# Properties predicted by machine learning for possibly hypothetical materials

ML-HSE06 + SOC run on junction between In₀.₁₈₇₅Al₀.₂₅Ga₀.₅₆₂₅As₀.₃₇₅P₀.₆₂₅ and AlAs, coherently strained to (001)-oriented GaP (remark: this method failed a lab check) finished: valence band step from the second layer to the first layer = 0.13 eV